Estimates for ideal, clean interfaces

| Compound | Theory | Remark | Work of separation [J/m²] |
|---|---|---|---|
| monoclinic Hf2Te(001)/orthorhombic Ru2Si(010) stack | ML-r2SCAN+rVV10 | - | 2.3 |
| rhombohedral Al2O3(01-12)/tetragonal SrWO4(101) stack | ML-r2SCAN+rVV10 | - | 0.8 |
| trigonal TiTe2(0001)/γ′-Cu3Al(001) stack | ML-r2SCAN+rVV10 | - | 0.93 |
| hexagonal TiB2(10-12)/cubic RuAl(100) stack | ML-r2SCAN+rVV10 | - | 6.57 |
| monoclinic MoO2(10-1)/hexagonal Pd2Si(11-21) stack | ML-r2SCAN+rVV10 | - | 1.56 |
| orthorhombic PdSe2(001)/P-AuBr(001) stack | ML-r2SCAN+rVV10 | - | 0.31 |
| tetragonal InBi(001)/cubic C(100) stack | ML-r2SCAN+rVV10 | this method failed a lab check: work of separation | 1.19 |
| C15 LuIr2(111)/trigonal Ti6O(0001) stack | ML-r2SCAN+rVV10 | - | 6.21 |
| La(001)/rock salt-type NbC(001) | ML-r2SCAN+rVV10 | this method has passed no lab check, and failed one on pairs that react | 2.22 |
| tetragonal Ta5Ge3(110)/tetragonal HfSiS(001) stack | ML-r2SCAN+rVV10 | - | 2.02 |
| A15 Cr3Si(100)/cubic CoSi2(111) stack | ML-r2SCAN+rVV10 | - | 4.06 |
| tetragonal CoSn2(110)/trigonal Sc2C(01-11) stack | ML-r2SCAN+rVV10 | - | 2.03 |
| β-Ta2N(10-10)/cubic YIr2(110) stack | ML-r2SCAN+rVV10 | - | 4.28 |
| L12 Ni3Si(100)/L12 ScRh3(100) stack | ML-r2SCAN+rVV10 | - | 4.85 |
| orthorhombic V6Si5(011)/orthorhombic HfSi2(021) stack | ML-r2SCAN+rVV10 | - | 2.83 |
| cubic LaMg(110)/cubic PtP2(110) stack | ML-r2SCAN+rVV10 | this method failed a lab check: work of separation | 2.99 |
| WC-type ZrTe(10-11)/orthorhombic SiS2(010) stack | ML-r2SCAN+rVV10 | this method failed a lab check: work of separation | 0.96 |
| Pm-3m TaIr3(111) on Pm-3m TiIr3(111) | ML-r2SCAN+rVV10 | - | 6.51 |
| cubic Ni3Ge(110)/cubic CaO(100) stack | ML-r2SCAN+rVV10 | this method failed a lab check: work of separation | 1.99 |
| Fd-3m ZrMo2(110) on Pbcn Rh2O3(001) | ML-r2SCAN+rVV10 | this method failed a lab check: work of separation | 5.61 |
| Pm-3m HoHg(100) on Pmmn Cu3Sn(100) | ML-r2SCAN+rVV10 | - | 2.57 |
| Pm-3m LuMg(111) on Pm-3m PrCd(111) | ML-r2SCAN+rVV10 | - | 2.42 |
| α-Pt2Si(100)/tetragonal Sr2Nb5O9(001) stack | ML-r2SCAN+rVV10 | - | 1.73 |
| tetragonal BiOI(001)/monoclinic As2S3(010) stack | ML-r2SCAN+rVV10 | - | 0.21 |